Estimates from a network trained on simulations for possibly hypothetical materials (not first-principles results)

When RhBi on 3C-SiC(110) is calculated with ML-r²SCAN with HSE06 band edges (remark: this method failed a lab check), the electron barrier is 0.7 eV.
We ran ML-r²SCAN with HSE06 band edges on VGe2 on Ga2AsSb(110) (remark: this method failed a lab check) and found that its electron barrier is 0.1 eV.
When Mo3Ge/β-Ga2O3(100) is calculated with ML-r²SCAN with HSE06 band edges (remark: this method failed a lab check), the electron barrier is 0.5 eV.
When PtSn4/6H-SiC(0001) is calculated with ML-r²SCAN with HSE06 band edges (remark: this method failed a lab check), the electron barrier is 1.2 eV.
When PdSn/AlGaN2(000-1) is calculated with ML-r²SCAN with HSE06 band edges (remark: this method failed a lab check), the electron barrier is 2.6 eV.
When LaZn on 3C-SiC(001) is calculated with ML-r²SCAN with HSE06 band edges (remark: this method failed a lab check), the electron barrier is 0.4 eV.
When Ta5B6/AlGaN2(0001) is calculated with ML-r²SCAN with HSE06 band edges (remark: this method failed a lab check), the electron barrier is 2.1 eV.
We ran ML-r²SCAN with HSE06 band edges on Nb3Rh/GaN(10-10) (remark: this method failed a lab check) and found that its electron barrier is 0.8 eV.
When TiRe/Ge(111) is calculated with ML-r²SCAN with HSE06 band edges (remark: this method failed a lab check), the electron barrier is 0.5 eV.
When Nb2Se3 on 4H-SiC(000-1) is calculated with ML-r²SCAN with HSE06 band edges (remark: this method failed a lab check), the electron barrier is 1.8 eV.
We ran ML-r²SCAN with HSE06 band edges on VAu2/diamond(100) (remark: this method failed a lab check) and found that its electron barrier is 4.1 eV.
We ran ML-r²SCAN with HSE06 band edges on Tl on Ge(111) (remark: this method failed a lab check) and found that its electron barrier is 0.7 eV.
When Nb4N5/GaP(100) is calculated with ML-r²SCAN with HSE06 band edges (remark: this method failed a lab check), the electron barrier is 1.2 eV.
We ran ML-r²SCAN with HSE06 band edges on PtAl2/Si(111), with interfacial Ge (remark: this method failed a lab check) and found that its electron barrier is 0.7 eV.
We ran ML-r²SCAN with HSE06 band edges on Y5Ge3/diamond(100) (remark: this method failed a lab check) and found that its electron barrier is 4.2 eV.
When VNi2Ga/ZnO(000-1) is calculated with ML-r²SCAN with HSE06 band edges (remark: this method failed a lab check), the electron barrier is 0.0 eV.